Calculated results with some random noise added

Calculations on a complex of C in place of one S atom and Ta in place of one Mo atom in bulk 2H-MoS2 with approximate HSE06 yield a binding energy with pair and constituents neutral of 0.03 eV.

With approximate HSE06, we obtain for the La_Al-V_O pair in α-Al2O3 a binding energy (positive if they attract) (La_Al(0) + v_O(+2) → La_Al–v_O(+2)) of 2.65 eV.

Calculations on S at a N site next to a missing Al atom in wurtzite AlN with approximate HSE06 (remark: S_N–v_Al can rearrange into a lower defect; v_Al can rearrange into a lower defect) yield a binding energy (positive if they attract) (S_N(+1) + v_Al(0) → S_N–v_Al(+1)) of 2.24 eV.

With approximate HSE06, we obtain for Bi on the Si sublattice directly beside one O atom in an interstitial position in diamond cubic Si a binding energy with pair and constituents neutral of -0.48 eV.